Machine-learning estimates, not calculations

{"compound": "β-Ga2O3", "system": "I_O-Ti_Ga", "method": "estimated HSE", "remark": "shallow levels aren't counted", "transition level above valence band (+4/+2) [eV]": 0.36}
{"compound": "CdTe", "space_group": "F-43m", "system": "Ti migration by the interstitial mechanism, zinc-blende, charge +2", "method": "estimated r²SCAN", "migration barrier [eV]": 1}
{"compound": "monoclinic HfO2", "space_group": "P21/c", "system": "Be_Hf-Cu_Hf", "method": "ML-estimated HSE", "remark": "shallow levels aren't counted", "transition level above valence band (-1/-2) [eV]": 1.78}
{"compound": "alpha-quartz GeO2", "space_group": "P3121", "system": "As_Ge-Y_Ge", "method": "surrogate HSE", "binding energy (positive if they attract) (As_Ge(-1) + Y_Ge(-1) → As_Ge–Y_Ge(-2)) [eV]": 0.19}
{"compound": "alpha-Al2O3", "space_group": "R-3c", "system": "Li on Al's site next to a vacancy of O", "method": "ML-estimated HSE", "remark": "shallow levels aren't counted", "transition level above valence band (+2/+1) [eV]": 0.57}
{"compound": "α-quartz SiO2", "space_group": "P3221", "system": "Ge on Si's site next to P on O's site", "method": "ML-predicted HSE", "binding energy (positive if they attract) (Fermi level at the conduction band's bottom) [eV]": 0.5}
{"compound": "Si", "system": "Sc_Si-Te_Si", "method": "ML-estimated HSE", "binding energy (positive if they attract) (Sc_Si(-1) + Te_Si(+1) → Sc_Si–Te_Si(0)) [eV]": 1.2}
{"compound": "MgO", "system": "Ga_Mg-Zr_Mg", "method": "estimated HSE", "remark": "shallow levels aren't counted", "transition level above valence band (+2/+1) [eV]": 4.72}
{"compound": "rutile SnO2", "space_group": "P42/mnm", "system": "In on Sn's site next to In on Sn's site", "method": "surrogate HSE", "binding energy (positive if they attract) (between neutral defects) [eV]": 0.73}
{"compound": "fluorite CeO2", "system": "B_Ce-Si_Ce", "method": "ML-HSE", "binding energy (positive if they attract) (between neutral defects) [eV]": 0.69}
{"compound": "GaAs", "system": "Re_Ga-Sn_Ga", "method": "surrogate HSE", "binding energy (positive if they attract) (Re_Ga(+1) + Sn_Ga(+1) → Re_Ga–Sn_Ga(+2)) [eV]": -0.2}
{"compound": "bixbyite In2O3", "space_group": "Ia-3", "system": "As_O-F_O", "method": "ML-estimated HSE", "binding energy (positive if they attract) (Fermi level at the host's own trapped hole's level) [eV]": -1.29}